Estimated by a model fitted to DFT

[surrogate HSE06] α-Al2O3, C_O-Na_i complex (remark: shallow levels aren't counted): ε(0/-1) referenced to the valence band edge = 4.69 eV
[ML-HSE06] monoclinic HfO2 [P21/c], W_Hf-Li_i complex: energy released by the reaction W_Hf(-1) + Li_i(-1) → W_Hf–Li_i(-2) = 1.1 eV
[ML-estimated HSE06] HfZrO4 [Pc], Sc occupying one Hf site adjacent to Y on the Hf sublattice, an ordered alloy: pair binding energy (Sc_Hf(-1) + Y_Hf(-1) → Sc_Hf–Y_Hf(-2)) = -0.15 eV
[surrogate HSE06] β-Si3N4, S in place of one N atom beside an Al_Si substitution: binding energy (positive if they attract) (Al_Si(-1) + S_N(-1) → Al_Si–S_N(-2)) = -0.37 eV